Estimates from a network trained on simulations (not simulated directly)

Calculations on Fm-3m Ni(100) on top of R-3m RbDyS2(0001) with ML-r²SCAN+rVV10 yield a shortest distance across of 3.38 Å.
With ML-r²SCAN+rVV10, we obtain for I4/mmm NbGa3(001) on top of Cmcm Ca3VN3(001) a shortest distance across of 2.09 Å.
With ML-r²SCAN+rVV10, we obtain for Fd-3m C(110) on top of F-43m SiC(110) a shortest distance across of 1.59 Å.
Calculations on Fm-3m NiSi2(110) on Pca21 ZrO2(110), fit 2 with ML-r²SCAN+rVV10 yield a shortest distance across of 1.71 Å.
Calculations on Fm-3m Na2O(111) on top of Im-3m W(111), coincidence cell 4 with ML-r²SCAN+rVV10 yield a shortest distance across of 1.97 Å.
Calculations on Fm-3m GeTe(100) on top of P6_3/mmc MoTe2(0001), coincidence cell 2 with ML-r²SCAN+rVV10 yield a shortest distance across of 3.64 Å.
Calculations on P-3m1 MgI2(0001) on top of Fm-3m CaO(100) with ML-r²SCAN+rVV10 yield a shortest distance across of 3.45 Å.
With ML-r²SCAN+rVV10, we obtain for P6_3/mmc Tc(0001) on top of Fm-3m KCl(100) a shortest distance across of 2.76 Å.
Calculations on P-3m1 Sc2C(0001) on Fm-3m SrS(100) with ML-r²SCAN+rVV10 yield a shortest distance across of 2.70 Å.
With ML-r²SCAN+rVV10, we obtain for P-31m Ta2N(10-10) on top of Fm-3m NbN(100) a shortest distance across of 2.08 Å.
With ML-r²SCAN+rVV10, we obtain for I4_1md TaP(001) on top of P4/nmm CuMnAs(001) a shortest distance across of 2.57 Å.
Calculations on F-43m BAs(110) on top of P6_3/m Si3N4(11-20) with ML-r²SCAN+rVV10 yield a shortest distance across of 1.50 Å.